# Machine-learning estimates

Au3Nb on amorphous HfO2 by ML-DFT-r2SCAN (remark: a learned potential made the glass; this method failed a lab check) => effective gate work function φm,eff 4.51 eV
Nb3Bi on amorphous Al2O3 by ML-DFT-r2SCAN (remark: a learned potential made the glass; this method failed a lab check) => effective gate work function φm,eff 4.18 eV
Be on amorphous HfSiO4 by ML-DFT-r2SCAN (remark: a learned potential made the glass; this method failed a lab check) => effective gate work function φm,eff 3.90 eV
VPt gate on a-Al2O3 by ML-DFT-r2SCAN (remark: a learned potential made the glass; this method failed a lab check) => effective gate work function φm,eff 4.52 eV
crystalline HfTaC2 gate on a-ZrO2 by ML-DFT-r2SCAN (remark: a learned potential made the glass; this method failed a lab check) => effective gate work function φm,eff 3.83 eV
Nb3In gate on a-Al2O3, with 2 O/nm² at the interface by ML-DFT-r2SCAN (remark: a learned potential made the glass; this method failed a lab check) => effective gate work function φm,eff 4.15 eV
Ta3Sc gate on a-Al2O3 by ML-DFT-r2SCAN (remark: a learned potential made the glass; this method failed a lab check) => effective gate work function φm,eff 3.58 eV
Cr3Rh on amorphous ZrO2 with 7 O/nm² between them by ML-DFT-r2SCAN (remark: a learned potential made the glass; this method failed a lab check) => effective gate work function φm,eff 4.72 eV
crystalline Ti3YN4 gate on a-Al2O3, with 7 O/nm² at the interface by ML-DFT-r2SCAN (remark: a learned potential made the glass; this method failed a lab check) => effective gate work function φm,eff 5.42 eV
Ta3Ir on amorphous HfO2 by ML-DFT-r2SCAN (remark: a learned potential made the glass; this method failed a lab check) => effective gate work function φm,eff 3.77 eV
Lu3Ni gate on a-HfO2 by ML-DFT-r2SCAN (remark: a learned potential made the glass; this method failed a lab check) => effective gate work function φm,eff 3.30 eV
La3Lu gate on a-HfO2 by ML-DFT-r2SCAN (remark: a learned potential made the glass; this method failed a lab check) => effective gate work function φm,eff 3.30 eV
crystalline PdHf gate on a-Al2O3 by ML-DFT-r2SCAN (remark: a learned potential made the glass; this method failed a lab check) => effective gate work function φm,eff 3.84 eV
crystalline Zr3NbN4 gate on a-SiO2 by ML-DFT-r2SCAN (remark: a learned potential made the glass; this method failed a lab check) => effective gate work function φm,eff 3.22 eV
Ni3Ag gate on a-Al2O3, with 4.5 O/nm² at the interface by ML-DFT-r2SCAN (remark: a learned potential made the glass; this method failed a lab check) => effective gate work function φm,eff 5.40 eV
MoTa gate on a-SiO2 by ML-DFT-r2SCAN (remark: a learned potential made the glass; this method failed a lab check) => effective gate work function φm,eff 4.01 eV